Estimated by a model fitted to DFT

ML-predicted HSE06 predicts that the P–Mg complex (P(W)–Mg(W)) in 2H-WSe2 has an association energy (Mg(W)^{0} + P(W)^{+} -> (Mg(W)-P(W))^{+}, positive = bound) of 0.81 eV.

ML-HSE06 predicts that the La–Ca complex (La(In)–Ca(In)) in InGaZnO4 [P2/m] (ordered alloy phase) (remark: shallow levels aren't counted) has a transition level ε(0/-) measured from the VBM of 0.6 eV.

surrogate r2SCAN predicts that Pd diffusing interstitially in YOF [R-3m] (rhombohedral, q = +1) has a migration barrier of 1.65 eV.

surrogate HSE06 gives a defect pair of vanadium at an interstitial site and Be at an interstitial site in 2H-WS2 [P63/mmc] an association energy (Be(i)^{+} + vanadium(i)^{+} -> (Be(i)-vanadium(i))^{2+}, positive = bound) of 0.28 eV.

surrogate r2SCAN gives S diffusing interstitially in Y3Al5O12 [Ia-3d] (garnet, q = +2) a migration barrier of 0.94 eV.

surrogate HSE06 gives the P–Fe complex (P(C)–Fe(C)) in diamond (C) an association energy (Fe(C)^{-} + P(C)^{0} -> (Fe(C)-P(C))^{-}, positive = bound) of 1.37 eV.

surrogate HSE06 gives Sr on Si's site next to Zr on Si's site in β-Si3N4 [P63/m] an association energy (neutral defects, positive = bound) of 0.65 eV.

ML-estimated HSE06 predicts that Zn migration by the interstitial mechanism in ZrO2 [P21/c] (monoclinic, charge 0) has a migration barrier of 2.08 eV.

estimated HSE06 gives the Mn–Sc complex (Mn(i)–Sc(Si)) in diamond cubic Si an association energy (Sc(Si)^{-} + Mn(i)^{+} -> (Sc(Si)-Mn(i))^{0}, positive = bound) of 1.01 eV.

ML-estimated HSE06 predicts that a vacancy of Al next to a vacancy of Al in α-Al2O3 [R-3c] (remark: shallow levels aren't counted) has a transition level ε(4-/5-) measured from the VBM of 2.81 eV.

ML-predicted HSE06 gives Be on Cd's site next to Na on Cd's site in zinc-blende CdTe [F-43m] an association energy (Be(Cd)^{0} + Na(Cd)^{-} -> (Be(Cd)-Na(Cd))^{-}, positive = bound) of 0.13 eV.

surrogate HSE06 gives the Fe–Ga complex (Fe(i)–Ga(Si)) in 4H-SiC (remark: shallow levels aren't counted) a transition level ε(+/0) measured from the VBM of 0.96 eV.

surrogate HSE06 predicts that the Ta–Na complex (Ta(In)–Na(In)) in bixbyite In2O3 has an association energy (Fermi energy at mid-gap, positive = bound) of 1.81 eV.

ML-predicted r2SCAN predicts that N migration by the vacancy mechanism in ZnO [P63mc] (wurtzite, on O's site, paired with a vacancy of O, charge -1) has a migration barrier of 2.71 eV.

ML-HSE06 gives the N–Cl complex (N(i)–Cl(As)) in cubic GaAs an association energy (Fermi energy at mid-gap, positive = bound) of 1.57 eV.

estimated r2SCAN gives Se migration by the vacancy mechanism in HfSiO4 [I41/amd] (zircon-type, on O's site, paired with a vacancy of O, charge +2) a migration barrier of 3.03 eV.

ML-predicted HSE06 gives Br diffusing interstitially in Ge [Fd-3m] (diamond-cubic, q = -1) a migration barrier of 1.23 eV.

ML-predicted HSE06 predicts that Mo on B's site next to a vacancy of B in BN [F-43m] has an association energy (Fermi energy at mid-gap, positive = bound) of 3.95 eV.

ML-HSE06 predicts that the Sn–Ba complex (Sn(Si)–Ba(Si)) in alpha-quartz SiO2 has an association energy (neutral defects, positive = bound) of 0.86 eV.

ML-HSE06 predicts that the Li–Mo complex (Li(i)–Mo(Ti)) in anatase TiO2 [I41/amd] has an association energy (neutral defects, positive = bound) of 0.02 eV.

surrogate HSE06 gives Te on O's site next to interstitial Na in monoclinic HfO2 [P21/c] an association energy (neutral defects, positive = bound) of 0.48 eV.

surrogate HSE06 gives the Te–N complex (Te(O)–N(O)) in HfZrO4 [Pc] (ordered alloy phase) an association energy (N(O)^{3+} + Te(O)^{4+} -> (N(O)-Te(O))^{7+}, positive = bound) of 0.25 eV.

ML-predicted r2SCAN gives Hf diffusing interstitially in ZrSiO4 [I41/amd] (zircon-type, q = +2) a migration barrier of 0.47 eV.

estimated HSE06 predicts that Co diffusing interstitially in ZnTe [F-43m] (zinc-blende, q = 0) has a migration barrier of 0.33 eV.